Formula	Symmetry	System	Method	Remark	Result
AlAs0.1875Sb0.8125/In0.4375Ga0.5625As0.4375Sb0.5625 on GaSb(110)	-	-	ML-HSE06 + spin-orbit coupling	this method failed a lab check	valence band step from the second layer to the first layer -0.30 eV
rhombohedral NiZrO3	#148	-	ML-r²SCAN+U, with HSE06's ε∞	-	total (electronic + ionic) dielectric constant 15.6
monoclinic LaAlO2(O2)	#8	(001) face	an ML model of the study of adsorption in HSE06 (starting from r²SCAN's structures)	-	OH adsorption energy (HSE06) 1.51 eV
orthorhombic ordered Sr0.5Ca0.5Te0.5Se0.5	#62	-	ML-r²SCAN and r²SCAN+rVV10	-	electronic part of the relative permittivity (εel) 5.36
tetragonal ZnHfN2	#141	substitutional scandium on the hafnium site	an ML model of the study of a defect (r²SCAN, against HSE06's band edges)	further charges may be stable	formation energy of the defect with the Fermi level at mid-gap, under growth conditions that favour it 0.26 eV
Fe60B30Zr10 metallic glass	-	-	ML-r2SCAN	a learned potential made the glass	density 7.02 g cm⁻³
rhombohedral CaSc2TiO6	#146	substitutional manganese on the calcium site	ML-DD-RSH-CAM	further charges may be stable	charge-state transition level (+/0) referenced to the VBM 3.27 eV
I41/amd HfSiO4(100) on R-3m RbTbS2(10-11)	-	-	ML-r²SCAN+rVV10 with HSE06 band edges	4f levels left out	valence band step from the substrate to the film -2.90 eV
Mo(100)–ML PbI2 interface	-	-	ML-r²SCAN+rVV10	-	unrelaxed separation energy per unit area 2.60 J m-2
rhombohedral lithium antimony hexafluoride	#148	(01-12) face, from the bulk band edges	ML-r2SCAN	-	ionisation energy 11.12 eV
crystalline Pt3Tc in contact with a-ZrO2	-	-	ML-r2SCAN	a learned potential made the glass	unrelaxed interfacial separation energy per unit area 1.92 J m-2
triclinic C32H28Cl6N8O4V	#2	chlorine monovacancy	ML-DD-RSH-CAM	further charges may be stable	charge-state transition level (0/-) referenced to the VBM 4.34 eV